{"formula": "lithium ytterbium protactinium oxide (Li6Yb2PaO8)", "sg": "R-3m", "case": "(10-17) facet", "xc": "ML-r2SCAN meta-GGA", "E_surf [J m-2]": 0.74}
{"formula": "Rh2PdGe", "sg": "P4/mmm", "xc": "ML-r2SCAN meta-GGA", "estimated band gap [eV]": 0.00}
{"formula": "Lu2AlInGe2S12", "sg": "Cmcm", "xc": "ML-HSE06 hybrid DFT", "estimated band gap [eV]": 2.30}
{"formula": "Y-Pt-Cu compound Y2PtCu", "sg": "Pmn21", "xc": "ML-r2SCAN meta-GGA", "bulk modulus B [GPa]": 89}
{"formula": "β-Ga2O3(010) with a MgAu overlayer", "xc": "ML-r2SCAN with HSE06 band edges", "remark": "this method failed a lab check", "Schottky barrier Φn [eV]": 0.30}
{"formula": "amorphous B0.68Mg0.32O1.34", "xc": "ML-r2SCAN+rVV10", "remark": "a learned potential made the glass", "energy of formation [eV atom⁻¹]": -2.68}
{"formula": "1L-WSe2/MoSi2(110)", "xc": "ML-r2SCAN+rVV10 with HSE06 band edges", "remark": "this method failed a lab check", "Schottky barrier Φn [eV]": 0.58}
{"formula": "calcium aluminum tin arsenide (Ca2AlSnAs)", "sg": "P21/m", "xc": "ML-HSE06 hybrid DFT", "estimated band gap [eV]": 0.32}
{"formula": "Co2ZnGa", "sg": "I4/mmm", "case": "(001) surface", "xc": "ML-r2SCAN meta-GGA", "E_surf [J m-2]": 2.05}
{"formula": "1L-phosphorene/Co(0001)", "xc": "ML-r2SCAN+rVV10 with HSE06 band edges", "remark": "this method failed a lab check", "Schottky barrier Φn [eV]": 0.57}
{"formula": "gadolinium niobium oxide (GdNbO4)", "sg": "P21/c", "case": "at 300 kelvin", "xc": "ML-r2SCAN meta-GGA", "isotopically pure lattice thermal conductivity [W/m·K]": 2.31}
{"formula": "Ca4O3S", "sg": "P-43m", "case": "interstitial Ca diffusion, ion charge: 2, path: the easiest", "xc": "ML-r2SCAN on a learned potential's paths", "activation energy for migration [eV]": 0.97}
{"formula": "platinum phosphide (PtP2)", "sg": "Pnnm", "xc": "ML-r2SCAN meta-GGA", "remark": "without LO-TO splitting", "highest phonon wavenumber at q = 0 (without LO–TO splitting) [cm⁻¹]": 498}
{"formula": "CCl2LaSc", "sg": "P21/m", "case": "neutral Sc vacancy, scandium-rich environment", "xc": "ML-r2SCAN meta-GGA", "defect formation enthalpy ΔHf [eV]": 5.98}
{"formula": "Cu2CdGeS4", "sg": "Pmn21", "case": "at 300 K", "xc": "ML-r2SCAN meta-GGA", "isotopically pure lattice thermal conductivity [W/m·K]": 4.5}
{"formula": "Mn", "sg": "I-43m", "case": "dilute Sb impurity", "xc": "ML-r2SCAN meta-GGA", "enthalpy of solution from the pure element [eV]": -0.29}